These calculated values have been blurred a little, so none is exact.

Estimated E(impurity at interface) − E(impurity in bulk Ge) for Li in an interfacial interstitial site of the Ge-on-Si(111) heterostructure (areal density 1.95 × 10¹⁴ cm⁻²) (approximate r2SCAN): about -0.07 eV.
Our approximate r2SCAN estimate of the E_seg (relative to bulk Si0.5Ge0.5) for N incorporated on Ge or Si sites at the boundary between the Si0.5Ge0.5 layer and the underlying Si(001) (areal density 1.69 × 10¹⁴ cm⁻²) (remark: another sort of site lies lower; the alloy is an ordered stand-in) is -0.29 eV.
At the approximate r2SCAN level, the E_seg (relative to bulk Si0.75Ge0.25) for an interstitial oxygen impurity at the film-substrate interface of Si0.75Ge0.25 on Si(001) (areal density 1.69 × 10¹⁴ cm⁻²) (remark: the alloy is an ordered stand-in; a nearly equal site gives another shift) is 0.10 eV.
Modelling In incorporated on Ge or Si sites at the boundary between the Si0.5Ge0.5 layer and the underlying Si(110) (areal density 1.19 × 10¹⁴ cm⁻²) (remark: the alloy is an ordered stand-in) with approximate HSE06, one finds that the E(impurity at interface) − E(impurity in bulk Si) is -0.34 eV.
